## Si$_{19}$Y$_{9.5}$Al$_{8.7}$Ti$_{2.4}$O$_{41.8}$N$_{18.8}$ glass
an ML model of a learned potential results
density: 3.48 g/cm³

## amorphous Ga20As20S60
an ML model of a learned potential results
density: 3.13 g/cm³

## Si$_{30.8}$Sc$_{3.8}$O$_{61.5}$N$_{3.9}$ glass
an ML model of a learned potential results
density: 2.37 g/cm³

## Si$_{33.9}$Ca$_{2.9}$O$_{48}$N$_{15.2}$ glass
an ML model of a learned potential results
density: 2.54 g/cm³